Read every value below as a machine-learned estimate of what the stated method would give, not as a calculation or measurement. Some random noise has been added.

Evaluating the pair binding energy for the nearest-neighbour configuration of substitutional Se on the O site and a single Cl interstitial in MgO (remark: all defects neutral) with surrogate HSE06 gives 0.46 eV.
The table lists the surrogate HSE06 pair binding energy (energy of the isolated neutral defects minus that of the neutral pair) for SiC (F-43m) with the Ga-on-Si substitution sitting right next to Ni at an interstitial site as 2.55 eV.
Modelling a defect pair in fluorite CeO2 with a single Pt atom replacing Ce next to As on the O sublattice with surrogate HSE06, one finds that the binding energy (cost of moving the two defects far apart, all species neutral) is 4.1 eV.
System: Cd at a site normally held by Si and one Cd atom in place of a host Si atom in adjacent positions in the β-Si3N4 lattice (remark: all defects neutral); functional: surrogate HSE06; defect-pair binding energy: -0.1 eV.
Surrogate HSE06 neutral binding energy (referenced to the two isolated neutral defects, positive if pairing is favoured) for one Cd atom in place of a host Y atom with one Mn atom in place of a host Y atom as its nearest neighbour in bixbyite Y2O3: about 1.3 eV.
For the nearest-neighbour configuration of a single O interstitial and one S atom in place of a host O atom in α-Al2O3 (remark: all defects neutral), surrogate HSE06 gives the defect-pair binding energy as 0.48 eV.
For a system consisting of the P_C substitutional defect next to Mg occupying one Si site in SiC (P63mc), the surrogate HSE06 pair binding energy (energy of the isolated neutral defects minus that of the neutral pair) is 3.03 eV.
The surrogate HSE06 value of the neutral-pair binding energy for an extra Pt atom on the monolayer next to an added S atom on top of the layer in monolayer MoSe2 is 2.8 eV.
Q: What is the surrogate HSE06 neutral-pair binding energy for the Na_i defect adjacent to Ti on the Ga sublattice in Ga2O3? A: 0.78 eV.
For the binding energy (drop in energy from two distant neutral defects to one neutral pair) of the nearest-neighbour pair of Sb at a site normally held by S and one Ta atom in an interstitial position in WS2 (P63/mmc), surrogate HSE06 yields 0.68 eV.
Property: pairwise binding energy; system: wurtzite BeO with one F atom in place of a host O atom sitting right next to interstitial Mo (remark: all defects neutral); surrogate HSE06 value: -0.31 eV.
With exchange and correlation described by surrogate HSE06, the complex binding energy (sum of the two neutral formation energies minus that of the neutral pair) for interstitial Pd directly beside one Sr atom in place of a host Cd atom in CdTe (F-43m) is about 0.5 eV.
For an extra Ni atom between lattice sites immediately neighbouring substitutional Se on the N site in cubic BN (remark: all defects neutral), the defect-defect binding energy expected from surrogate HSE06 is about 1.0 eV.
Result for a complex of the Cl interstitial and Na on the Mg sublattice at nearest-neighbour separation in MgO (Fm-3m), surrogate HSE06 level, binding energy (drop in energy from two distant neutral defects to one neutral pair): about 1.05 eV.
Next is a single S atom replacing As directly beside Sb on the As sublattice in BAs (F-43m) (remark: all defects neutral), where surrogate HSE06 puts the defect-defect binding energy at 0.5 eV.
As for the 1NN complex of an interstitial Ru atom with one As atom in place of a host N atom in AlN (P63mc), the binding energy (energy released when two neutral defects form a neutral pair) with surrogate HSE06 comes out at 1.42 eV.
At the surrogate HSE06 level, the neutral complex binding energy for zinc-blende CdTe containing O at a site normally held by Te and one Pd atom in an interstitial position as nearest neighbours is 0.2 eV.
